Surrogate-model predictions

{"compound": "Pd20Te7(01-12) (R-3)/YSe(100) (Fm-3m) interface", "method": "ML-r2SCAN+rVV10", "work of separation [J/m²]": 2.14}
{"compound": "Pm-3m TbZn(110) on P63/mmc Re(10-10)", "method": "ML-r2SCAN+rVV10", "work of separation [J/m²]": 3.73}